Please note that all values here are machine-learned estimates of the indicated method's results, not actual calculations or measurements. Some random noise has been added.

In the case of the NiAl(110)/FeSi-type CoSi(001) boundary decorated with an amount of Cl equivalent to 0.50 ML (remark: this method has passed no lab check, and failed one on pairs that react), the relaxed film-substrate work of separation from estimated r2SCAN+rVV10 is about 0.46 J/m².
For a film of Ta(110) on Sr-ended orthorhombic perovskite-type SrHfO3(101) with 6.0 atoms/nm² of Si at the interface (remark: this method failed a lab check: a work of adhesion's change between two substrates), estimated r2SCAN+rVV10 gives the work of adhesion (energy per area to part the interface into relaxed surfaces, leaving the impurity where the energy is lower) as 1.5 J/m².
For reference, the estimated r2SCAN+rVV10 film-substrate work of separation (including relaxation, with the impurity remaining on the surface where it is more stable) for the Pb(001)/X2 oxyorthosilicate-type Y2SiO5(001) interface with Cl at a coverage of 1.25 ML (remark: this method failed a lab check: a work of adhesion's change between two substrates) is about 0.96 J/m².
For TiN(001) on WC-ended W2C(110) (ζ-Fe2N structure) with a sheet density of 3.8e14 O atoms per cm² between them (remark: not checked against measurements), the relaxed interfacial work of separation at the estimated r2SCAN level of theory is 1.2 J/m2.
This section concerns an interface holding 4.0 P atoms per square nanometre between TiAl(101) and ZrO2-ended BaZrO3(001) (cubic perovskite structure) (remark: not checked against measurements), whose relaxed separation work in estimated r2SCAN is 1.0 J/m².
The estimated r2SCAN functional places the relaxed separation work for the interface between Sn(100) and ZrO2(110) (polar orthorhombic hafnia structure) containing 8.1 atoms of S per square nanometre (remark: not checked against measurements) at about 0.8 J/m2.
For Pt(111) deposited over 8.6e14 N atoms per square centimetre on ZrO2(210) (polar orthorhombic hafnia structure) (remark: this method failed a lab check: a work of adhesion's change between two substrates), the impurity-modified work of separation expected from estimated r2SCAN+rVV10 is 0.5 J/m².
For the interface between Au(001) and MoO2(010) (tugarinovite structure) containing 9.9 atoms of Mg per square nanometre (remark: not checked against measurements), estimated r2SCAN gives the relaxed work of separation as 1.7 J/m².
Based on estimated r2SCAN, the relaxed work of separation for the RuAl(110)/Al2O3(100) (β-gallia structure) stack with C at 10.2 atoms per nm² between the layers (remark: not checked against measurements) is estimated at 0.06 J/m².
According to estimated r2SCAN, the impurity-modified work of separation for the W(110)-on-rock salt-type NbC(110) interface carrying 1.2e15 atoms/cm² of F (remark: not checked against measurements) equals 1.4 J/m2.
What does estimated r2SCAN give for the film-substrate work of separation (including relaxation, with the impurity remaining on the surface where it is more stable) of the Pt(111)-on-monoclinic tungsten trioxide-type WO3(010) interface carrying 2.7 Mn atoms per square nanometre (remark: not checked against measurements)? about 0.6 J/m2.
If you need the separation energy per unit area (after relaxation, impurity kept on the side that minimizes the energy) for a film of Nb(110) on LiTaO3(10-10) (lithium niobate structure) with S impurities at 9.9e14 cm⁻² at the interface (remark: this method failed a lab check: a work of adhesion's change between two substrates), estimated r2SCAN+rVV10 gives 0.4 J/m2.
With the estimated r2SCAN+rVV10 functional, the relaxed work of separation (cost per unit area of detaching the film, with the impurity on the more favourable face) for VN(110) (rock salt structure) covered first with S impurities at 7.7e14 cm⁻² and then with Ir(001) (remark: this method has passed no lab check, and failed one on pairs that react) works out to 1.9 J/m².
For NiAl(110) on Hf-ended SrHfO3(101) (orthorhombic perovskite structure) with B at 12.1 atoms per nm² trapped beneath the film (remark: not checked against measurements), the interfacial work of separation at the estimated r2SCAN level of theory is about 1.5 J/m2.
Here the separation energy per unit area (after relaxation, impurity kept on the side that minimizes the energy) for the CuAu(101)/WO2(100) (tugarinovite structure) interface with Si impurities at 9.4e14 cm⁻² (remark: not checked against measurements) is given by estimated r2SCAN as about 1.5 J/m2.
